Surrogate-model predictions

1. P63/mmc Ru(0001) on Pm-3m HoRh(111): ML-predicted r²SCAN+rVV10 work of interfacial separation 3.8 J/m²
2. orthorhombic MgB7 (010) deposited on orthorhombic ScAlN2 (010) [wurtzite (10-10)]: ML-predicted r²SCAN+rVV10 work of interfacial separation 2.5 J/m²